Estimated by a model fitted to DFT

Calculations on a HoMg(110)/SrTiN2(001) junction with estimated r²SCAN+rVV10 (remark: this method failed a lab check: work of separation) yield a work of separation of 1.3 J/m2.

Calculations on W2C(101) with a Pd(001) overlayer with estimated r²SCAN+rVV10 (remark: this method has passed no lab check, and failed one on pairs that react) yield a work of separation of 4.35 J/m2.

Calculations on Fm-3m Co2MnGa(110) on Pm-3m LaPd3(100) with estimated r²SCAN+rVV10 yield a work of separation of 3.64 J/m2.

Calculations on a NaCl(100)/InGaP2(100) [zincblende (110)] junction with estimated r²SCAN+rVV10 yield a work of separation of 0.36 J/m2.

With estimated r²SCAN+rVV10, we obtain for a Ta(110)/CoF2(100) junction (remark: this method failed a lab check: work of separation) a work of separation of 2.75 J/m2.

With estimated r²SCAN+rVV10, we obtain for a Li2Se(111)/Cs2ZrCl6(110) junction a work of separation of 0.18 J/m2.

With estimated r²SCAN+rVV10, we obtain for a LaGa2(10-12)/ScAl3(100) junction a work of separation of 1.91 J/m2.

With estimated r²SCAN+rVV10, we obtain for Zr-terminated Zr2SnC(0001) with a La(111) overlayer (remark: this method has passed no lab check, and failed one on pairs that react) a work of separation of 2.47 J/m2.